{"formula": "(001) orthorhombic InMoO3 surface", "sg": "Pnma", "xc": "ML-r²SCAN+U+rVV10", "E_vac − E_VBM [eV]": 4.81}